Estimated by a model fitted to DFT

Pm-3m HoMg(110) on P4/mmm FePt(100) was studied in ML-predicted r2SCAN+rVV10, where its interfacial work of separation equals 4.08 J/m².

Within ML-predicted r2SCAN+rVV10, a NbP(101)/HfSiO4(100) stack (remark: this method failed a lab check: work of separation) is found to have an interfacial work of separation of 1.42 J/m².

a MnAl(001)/Co2Al9(001) stack was studied in ML-predicted r2SCAN+rVV10, where its interfacial work of separation equals 3.83 J/m².

a TaSb2(10-1)/Bi2MgO6(101) stack was studied in ML-predicted r2SCAN+rVV10 (remark: this method failed a lab check: work of separation), where its interfacial work of separation equals 2.48 J/m².

a Cu2GeTe3(121)/Pd7Se4(010) stack was studied in ML-predicted r2SCAN+rVV10, where its interfacial work of separation equals 1.57 J/m².

the Zn(0001)–In2O3(11−20) (corundum structure) interface was studied in ML-predicted r2SCAN+rVV10 (remark: this method failed a lab check: a work of adhesion's change between two substrates), where its interfacial work of separation equals 0.93 J/m².

Pnma SrH2(100) on I4/mmm KrF2(101) was studied in ML-predicted r2SCAN+rVV10, where its interfacial work of separation equals 5.24 J/m².

P-31m Ta2N(10-10) on Pm-3m Sr3SnO(110) was studied in ML-predicted r2SCAN+rVV10, where its interfacial work of separation equals 1.64 J/m².